Machine-learning estimates, not calculations

With ML-predicted r2SCAN+rVV10, we obtain for the palladium(001)/iridium oxide (101) interface (remark: this method has passed no lab check, and failed one on pairs that react) a work of separation of 2.5 J/m².
With ML-predicted r2SCAN+rVV10, we obtain for the rhombohedral NaRhO2(0001)/zircon-type NbBO4(100) interface a work of separation of 1.3 J/m².
Calculations on Pm-3m RuAl(100) on Pm-3n V3Sb(110) with ML-predicted r2SCAN+rVV10 yield a work of separation of 6.9 J/m².
Calculations on the L12 TmIn3(110)/monoclinic bismuth disulfide (110) interface with ML-predicted r2SCAN+rVV10 (remark: this method failed a lab check: work of separation) yield a work of separation of 1.7 J/m².